Estimated by a model fitted to DFT

With estimated r²SCAN+rVV10, we obtain for P4mm BaTiO3(100) on P21/m HfSe3(001) a work of separation of 0.48 J/m².
With estimated r²SCAN+rVV10, we obtain for the orthorhombic Bi2O2S(021)/rhombohedral NaInSe2(01-12) interface a work of separation of 0.43 J/m².
With estimated r²SCAN+rVV10, we obtain for the TaN(10-10) [P-6m2]/orthorhombic LaOS(201) interface (remark: this method failed a lab check: work of separation) a work of separation of 1.2 J/m².
With estimated r²SCAN+rVV10, we obtain for the tetragonal CoPt(001)/orthorhombic K2PtS2(011) interface (remark: this method failed a lab check: work of separation) a work of separation of 1.31 J/m².
Calculations on the cubic Ta(110)/tetragonal AgInSe2(101) interface with estimated r²SCAN+rVV10 (remark: this method failed a lab check: work of separation) yield a work of separation of 2.76 J/m².
Calculations on the cubic ThTe(111)/rhombohedral PtCoO2(01-12) interface with estimated r²SCAN+rVV10 yield a work of separation of 3.27 J/m².
With estimated r²SCAN+rVV10, we obtain for the tetragonal TiAl3(101)/hexagonal Pm(0001) interface a work of separation of 2.69 J/m².
With estimated r²SCAN+rVV10, we obtain for the orthorhombic Rb2Se3(110)/triclinic Mg2V2O7(001) interface a work of separation of 0.58 J/m².
Calculations on the cubic BeTe(110)/orthorhombic YScO3(110) interface with estimated r²SCAN+rVV10 yield a work of separation of 0.43 J/m².
Calculations on the trigonal SrZn2P2(0001)/orthorhombic CaH2(001) interface with estimated r²SCAN+rVV10 yield a work of separation of 0.99 J/m².
Calculations on the orthorhombic CuSe2(010)/cubic MgPd(110) interface with estimated r²SCAN+rVV10 yield a work of separation of 1.64 J/m².
Calculations on the cubic Pt(110)/cubic NbRh3(111) interface with estimated r²SCAN+rVV10 yield a work of separation of 4.39 J/m².